Machine-learning estimates, not calculations

formula	symmetry	system	functional	result
HfO2	Pca21	C in place of one Hf atom next to a Cu atom at an interstitial site	ML-HSE06	defect-pair binding energy for C_Hf(-2) + Cu_i(-1) → C_Hf–Cu_i(-3) 2.95 eV
Al2O3	R-3c	Mg migration by the interstitial mechanism, corundum, charge 0	estimated r2SCAN	diffusion barrier 1.88 eV
4H-SiC	-	nearest-neighbor pair of a Ti atom occupying a Si site and a Ti_Si substitution	surrogate HSE06	binding energy (positive if they attract) (Ti_Si(-1) + Ti_Si(0) → Ti_Si–Ti_Si(-1)) 0.28 eV